Compound, Theory, Remark, Ideal work of separation (W_sep) [J/m²]
"tetragonal NbAs(001) grown on cubic Mo3Ge(110), coincidence cell 3", ML-r2SCAN+rVV10, this method failed a lab check, 4.95
"t-HfO2(100) grown on tetragonal Bi2O2Se(101), coincidence cell 2", ML-r2SCAN+rVV10, this method failed a lab check, 1.11
trigonal Ge2Sb2Te5(0001) grown on tetragonal TiAlN2(001) [rock salt (100)], ML-r2SCAN+rVV10, this method failed a lab check, 1.12
Fm-3m Ag(111) on I4mm BaSrTi2O6(110) [perovskite (100)], ML-r2SCAN+rVV10, this method failed a lab check, 0.92
F-43m BeTe(110) on Fm-3m Th(111), ML-r2SCAN+rVV10, this method failed a lab check, 1.55
monoclinic Nb2Se(001) grown on cubic Ca(100), ML-r2SCAN+rVV10, this method failed a lab check, 1.38
γ-Li3PO4(101) grown on rhombohedral LaCuO2(01-12), ML-r2SCAN+rVV10, this method failed a lab check, 0.90
orthorhombic YSi(001) grown on monoclinic ScAl3N4(010) [wurtzite (11-20)], ML-r2SCAN+rVV10, this method failed a lab check, 1.46
A15 Cr3Si(100) grown on BN(10-10) [P63mc], ML-r2SCAN+rVV10, this method failed a lab check, 2.30
tetragonal ZnF2(110) grown on CrB-type TaB(010), ML-r2SCAN+rVV10, this method failed a lab check, 2.18
TaN(10-10) [P-6m2] grown on B1 LiF(100), ML-r2SCAN+rVV10, this method failed a lab check, 0.55
rhombohedral Bi2Se3(0001) grown on trigonal La2O2S(01-11), ML-r2SCAN+rVV10, this method failed a lab check, 0.35